At the ML-r²SCAN with hybrid band edges level, the Ge–Lu0.6Ho0.4O1.29N0.14 interface (remark: a learned potential made the glass; this method failed a lab check; 4f levels left out) shows a barrier height for electrons going from the semiconductor to the insulator of 2.4 eV.
At the ML-r²SCAN with hybrid band edges level, the 3C-SiC–Si0.9Y0.1O1.95 interface (remark: a learned potential made the glass; this method failed a lab check) shows a barrier height for electrons going from the semiconductor to the insulator of 3.6 eV.
At the ML-r²SCAN with hybrid band edges level, the AlGaAs2–Ca0.7Nb0.3O1.45 interface (remark: a learned potential made the glass; this method failed a lab check) shows a barrier height for electrons going from the semiconductor to the insulator of 0.8 eV.
According to ML-r²SCAN with hybrid band edges, amorphous Tb0.7Hf0.3O1N0.43 on GaN (remark: a learned potential made the glass; this method failed a lab check; 4f levels left out) has a barrier height for electrons going from the semiconductor to the insulator of 1.1 eV.
According to ML-r²SCAN with hybrid band edges, the monolayer WSe2–Si0.7Al0.3O1.13N0.48 interface (remark: a learned potential made the glass; this method failed a lab check) has a barrier height for electrons going from the semiconductor to the insulator of 1.7 eV.
At the ML-r²SCAN with hybrid band edges level, the 4H-SiC–Ho0.6Sc0.4O1.5 interface (remark: a learned potential made the glass; this method failed a lab check; 4f levels left out) shows a barrier height for electrons going from the semiconductor to the insulator of 0.2 eV.
At the ML-r²SCAN with hybrid band edges level, the monolayer MoS2–B0.5La0.5O1.29N0.14 interface (remark: a learned potential made the glass; this method failed a lab check) shows a barrier height for electrons going from the semiconductor to the insulator of 3.5 eV.
At the ML-r²SCAN with hybrid band edges level, the monolayer WS2–Be0.7Y0.3Te1.15 interface (remark: a learned potential made the glass; this method failed a lab check) shows a barrier height for electrons going from the semiconductor to the insulator of 1.6 eV.
According to ML-r²SCAN with hybrid band edges, amorphous Ga2Mg2O5 on monolayer MoTe2 (remark: a learned potential made the glass; this method failed a lab check) has a barrier height for electrons going from the semiconductor to the insulator of 1.1 eV.
According to ML-r²SCAN with hybrid band edges, the InP–Mg0.8Si0.2O1.2 interface (remark: a learned potential made the glass; this method failed a lab check) has a barrier height for electrons going from the semiconductor to the insulator of 2.6 eV.
According to ML-r²SCAN with hybrid band edges, amorphous Ge0.8Mg0.2O1.54N0.17 on GaN (remark: a learned potential made the glass; this method failed a lab check) has a barrier height for electrons going from the semiconductor to the insulator of 0.9 eV.
At the ML-r²SCAN with hybrid band edges level, the GaN–Hf0.8Sr0.2O1.31N0.33 interface (remark: a learned potential made the glass; this method failed a lab check) shows a barrier height for electrons going from the semiconductor to the insulator of 1.6 eV.
According to ML-r²SCAN with hybrid band edges, amorphous Hf0.8Zr0.2O2 on Ge (remark: a learned potential made the glass; this method failed a lab check) has a barrier height for electrons going from the semiconductor to the insulator of 2.6 eV.
According to ML-r²SCAN with hybrid band edges, amorphous Pr0.6Sm0.4O1.5 on GaN (remark: a learned potential made the glass; this method failed a lab check; 4f levels left out) has a barrier height for electrons going from the semiconductor to the insulator of 1.3 eV.
According to ML-r²SCAN with hybrid band edges, the GaN–Hf0.6Y0.4O1.1N0.47 interface (remark: a learned potential made the glass; this method failed a lab check) has a barrier height for electrons going from the semiconductor to the insulator of 1.2 eV.
According to ML-r²SCAN with hybrid band edges, the 4H-SiC–Nb0.9Hf0.1O2.45 interface (remark: a learned potential made the glass; this method failed a lab check) has a barrier height for electrons going from the semiconductor to the insulator of -0.2 eV.
At the ML-r²SCAN with hybrid band edges level, the SiGe–Sr0.6Be0.4O interface (remark: a learned potential made the glass; this method failed a lab check) shows a barrier height for electrons going from the semiconductor to the insulator of 1.8 eV.
According to ML-r²SCAN with hybrid band edges, the monolayer MoS2–Al0.9Tm0.1O1.5 interface (remark: a learned potential made the glass; this method failed a lab check; 4f levels left out) has a barrier height for electrons going from the semiconductor to the insulator of 2.4 eV.
At the ML-r²SCAN with hybrid band edges level, the GaN–Ba0.7Ta0.3O1.45 interface (remark: a learned potential made the glass; this method failed a lab check) shows a barrier height for electrons going from the semiconductor to the insulator of 1.5 eV.
According to ML-r²SCAN with hybrid band edges, the GaN–Be0.9Er0.1O1.05 interface (remark: a learned potential made the glass; this method failed a lab check; 4f levels left out) has a barrier height for electrons going from the semiconductor to the insulator of 2.8 eV.
According to ML-r²SCAN with hybrid band edges, amorphous Hf0.7Si0.3O2 on SiGe (remark: a learned potential made the glass; this method failed a lab check) has a barrier height for electrons going from the semiconductor to the insulator of 2.3 eV.
At the ML-r²SCAN with hybrid band edges level, amorphous La0.9Be0.1O1.45 on monolayer WSe2 (remark: a learned potential made the glass; this method failed a lab check) shows a barrier height for electrons going from the semiconductor to the insulator of 3.1 eV.
At the ML-r²SCAN with hybrid band edges level, the monolayer MoS2–Sr0.8Si0.2O1.2 interface (remark: a learned potential made the glass; this method failed a lab check) shows a barrier height for electrons going from the semiconductor to the insulator of 3.4 eV.
At the ML-r²SCAN with hybrid band edges level, the monolayer MoS2–Ti0.6La0.4O1.31N0.33 interface (remark: a learned potential made the glass; this method failed a lab check) shows a barrier height for electrons going from the semiconductor to the insulator of 2.1 eV.
At the ML-r²SCAN with hybrid band edges level, the GaN–Si0.7Al0.3O1.59N0.18 interface (remark: a learned potential made the glass; this method failed a lab check) shows a barrier height for electrons going from the semiconductor to the insulator of 3.7 eV.
At the ML-r²SCAN with hybrid band edges level, the InSb–Tm2O3 interface (remark: a learned potential made the glass; this method failed a lab check; 4f levels left out) shows a barrier height for electrons going from the semiconductor to the insulator of 3.0 eV.
According to ML-r²SCAN with hybrid band edges, the 4H-SiC–Ga0.8Zr0.2O1.37N0.15 interface (remark: a learned potential made the glass; this method failed a lab check) has a barrier height for electrons going from the semiconductor to the insulator of -0.6 eV.
At the ML-r²SCAN with hybrid band edges level, the 4H-SiC–Ga0.6Ta0.4O1.9 interface (remark: a learned potential made the glass; this method failed a lab check) shows a barrier height for electrons going from the semiconductor to the insulator of 0.3 eV.
According to ML-r²SCAN with hybrid band edges, the GaAs–Nd0.6Ti0.4O1.7 interface (remark: a learned potential made the glass; this method failed a lab check; 4f levels left out) has a barrier height for electrons going from the semiconductor to the insulator of 1.7 eV.
At the ML-r²SCAN with hybrid band edges level, the 4H-SiC–Be0.5Hf0.5O0.91N0.39 interface (remark: a learned potential made the glass; this method failed a lab check) shows a barrier height for electrons going from the semiconductor to the insulator of 0.5 eV.
According to ML-r²SCAN with hybrid band edges, the Ge–Be0.9Ho0.1O1.05 interface (remark: a learned potential made the glass; this method failed a lab check; 4f levels left out) has a barrier height for electrons going from the semiconductor to the insulator of 3.8 eV.
At the ML-r²SCAN with hybrid band edges level, the 4H-SiC–Si0.5Ca0.5O1.09N0.27 interface (remark: a learned potential made the glass; this method failed a lab check) shows a barrier height for electrons going from the semiconductor to the insulator of 1.3 eV.